1. Mo$_2$ZrO$_8$ (C2/m, #12), niobium substitutional on zirconium (NbZr): ML-HSE (remark: further charges may be stable) transition level above valence band (+1/0) 3.5 eV
2. Al$_3$Cr electrode on a-HfO$_2$: ML-r²SCAN (remark: a learned potential made the glass) unrelaxed work of separation 1.8 J/m²
3. Pt$_8$Ti (I4/mmm, #139), (110) surface plane: an ML model of the study of adsorption in HSE06+D4 (starting from r²SCAN's structures) adsorption energy of F by HSE06+D4 -0.3 eV
4. SrSnO$_3$/Ba$_{0.5}$Pb$_{0.5}$ZrO$_3$ heterostructure, strained to CaHf$_{0.25}$Ti$_{0.75}$O$_3$ (001): an ML model of a dielectric-dependent hybrid+SOC (remark: this method failed a lab check) electron barrier from the first layer into the second 0.5 eV
5. a-Ga$_{0.08}$Si$_{0.07}$Te$_{0.85}$: ML-r²SCAN with HSE06's shift (remark: a learned potential made the glass; this method failed a lab check) predicted Tauc gap 0.6 eV
6. Sc$_2$ZnSe$_4$ (Pnma, #62), selenium vacancy (VSe), in the growth that favours it most: ML-r²SCAN with HSE06 band edges (remark: further charges may be stable) formation energy with Fermi level in mid gap 1.5 eV
7. SnMg$_2$Ba (P4/mbm, #127), (210) surface plane: ML-r²SCAN work function 3.0 eV
8. SrNa$_2$GeS$_4$ (I$\bar{4}$2m, #121), (001) surface plane, from the bulk band edges: ML-HSE ionization energy 5.3 eV
9. AlCa$_3$O (Pm$\bar{3}$m, #221), (110) surface plane: ML-GGA-PBEsol surface energy 0.9 J/m²
10. In$_{0.6875}$Ga$_{0.3125}$As$_{0.0625}$P$_{0.9375}$/CdS$_{0.5}$Se$_{0.4375}$Te$_{0.0625}$ heterostructure, strained to InAs (001): ML-HSE06+SOC (remark: this method failed a lab check) hole barrier from the first layer into the second 0.6 eV
11. Pm-3m FeCo(110) on Fm-3m GeTe(100): ML-r²SCAN+rVV10 with HSE06 band edges (remark: this method failed a lab check) electron barrier 0.3 eV
12. Pd9PtAg2 (P4/mmm): ML-r²SCAN bulk modulus 174 GPa
13. La$_2$Si$_2$O$_7$ (P2$_1$/c, #14): ML-r²SCAN mean linear thermal expansion at 300 K 5 ppm/K
14. Zn$_5$Cu$_2$Ir$_2$ (P$\bar{1}$, #2), (21$\bar{1}$) surface plane: ML-r²SCAN work function 4.7 eV
15. Nb$_3$Pt on a Ga$_2$AsSb (001) substrate: ML-r²SCAN with HSE06 band edges (remark: this method failed a lab check) electron barrier 0.1 eV
16. Na2Zn5As4 (Cmcm): ML-r²SCAN bulk modulus 55 GPa